Surrogate-model predictions

Ni in Fm-3m, vacancy-mediated O diffusion, fcc, on Ni's site, paired with a vacancy of Ni by ML-estimated r2SCAN -> rate-limiting migration barrier 1.01 eV
HfO2 in P21/c, interstitial B atom [-1], monoclinic by ML-predicted r2SCAN -> migration energy 1.8 eV
ZnTe in F-43m, interstitial Hf with charge +1, zinc-blende by estimated r2SCAN -> hopping barrier for long-range diffusion 1.66 eV
ZrN, Zr-site Sn with an adjacent Zr vacancy, rock-salt by ML-r2SCAN -> diffusion barrier 3.53 eV